ML-r2SCAN+rVV10 gives Sr2TiO4(001) covered by CuAu(101) (remark: this method failed a lab check) an ideal work of separation of 0.92 J/m2. ML-r2SCAN+rVV10 gives BeO(10−10) covered by Sc(0001) (remark: this method failed a lab check) an ideal work of separation of 1.25 J/m2. ML-r2SCAN+rVV10 predicts that Li2CO3(001) covered by Rh(111) (remark: this method failed a lab check) has an ideal work of separation of 0.51 J/m2. ML-r2SCAN+rVV10 gives CaTiO3(001) covered by Rh(001) (remark: this method failed a lab check) an ideal work of separation of 1.52 J/m2. ML-r2SCAN+rVV10 predicts that Al(111) on TaN-ended Ta2N(10−11) (ε-Fe2N structure) (remark: this method failed a lab check) has an ideal work of separation of 2.37 J/m2. ML-r2SCAN+rVV10 predicts that Sr-terminated SrHfO3(101) covered by Mo(110) (remark: this method failed a lab check) has an ideal work of separation of 1.15 J/m2. ML-r2SCAN+rVV10 predicts that LaGaO3(010) covered by Nb(110) (remark: this method failed a lab check) has an ideal work of separation of 3.21 J/m2. ML-r2SCAN+rVV10 predicts that YTaO4(−111) covered by Au(001) (remark: this method failed a lab check) has an ideal work of separation of 0.65 J/m2. ML-r2SCAN+rVV10 predicts that Sr(001) on Pb-ended PbTiO3(100) (tetragonal perovskite structure) (remark: this method failed a lab check) has an ideal work of separation of 1.05 J/m2. ML-r2SCAN+rVV10 gives MoC(10−10) covered by Al3Sc(111) (remark: this method failed a lab check) an ideal work of separation of 3.86 J/m2. ML-r2SCAN+rVV10 gives Ta-terminated tungsten carbide-type TaN(10−12) covered by Os(0001) (remark: this method failed a lab check) an ideal work of separation of 5.02 J/m2. ML-r2SCAN+rVV10 predicts that NaTaO3(010) covered by Ta(110) (remark: this method failed a lab check) has an ideal work of separation of 1.11 J/m2. ML-r2SCAN+rVV10 gives GaN(11−20) covered by CuZn(110) (remark: this method failed a lab check) an ideal work of separation of 1.62 J/m2. ML-r2SCAN+rVV10 gives NbO(110) covered by RuAl(110) (remark: this method failed a lab check) an ideal work of separation of 3.35 J/m2. ML-r2SCAN+rVV10 predicts that Ti-terminated PbTiO3(100) covered by Li(110) (remark: this method failed a lab check) has an ideal work of separation of 1.93 J/m2. ML-r2SCAN+rVV10 predicts that V-terminated VB2(0001) covered by Tl(0001) (remark: this method failed a lab check) has an ideal work of separation of 2.43 J/m2.